Machine-learning estimates, not calculations

Compound; Space group; Case; Theory; Result
alpha-GaN; -; Be-Te pair (Be_Ga–Te_N); ML-estimated DFT-HSE06; pair binding energy for Be_Ga[-] + Te_N[+] → (Be_Ga-Te_N)[0] (positive means attraction) 1.55 eV
w-AlN; -; Ag-O pair (Ag_Al–Oᵢ); surrogate DFT-HSE06; pair binding energy for Ag_Al[0] + Oᵢ[+] → (Ag_Al-Oᵢ)[+] (positive means attraction) 0.82 eV
hexagonal La2O3; P-3m1; Si on La's site next to W on La's site; estimated DFT-HSE06; pair binding energy for neutral pair from neutral constituents (positive means attraction) 0.87 eV
monoclinic Ga₂O₃; -; complex of Ca at the Ga position and an interstitial vanadium atom; ML-estimated DFT-HSE06; pair binding energy for Ca_Ga[-] + vanadiumᵢ[2+] → (Ca_Ga-vanadiumᵢ)[+] (positive means attraction) 0.99 eV
zinc-blende InP; F-43m; Ti on In's site next to a vacancy of In; ML-estimated DFT-HSE06; pair binding energy for Ti_In[+] + V_In[0] → (Ti_In-V_In)[+] (positive means attraction) 0.18 eV
wurtzite ZnO; P63mc; Ca on Zn's site next to F on O's site; ML-DFT-HSE06; pair binding energy for Ca_Zn[0] + F_O[+] → (Ca_Zn-F_O)[+] (positive means attraction) 0.21 eV
diamond-cubic Ge; -; Sb-Fe pair (Sb_Ge–Feᵢ); ML-estimated DFT-HSE06; pair binding energy for neutral pair from neutral constituents (positive means attraction) 0.02 eV
2H-MoS₂; P6₃/mmc; Al-F pair (Al_Mo–F_S); ML-estimated DFT-HSE06; pair binding energy for Al_Mo[2-] + F_S[0] → (Al_Mo-F_S)[2-] (positive means attraction) 1.71 eV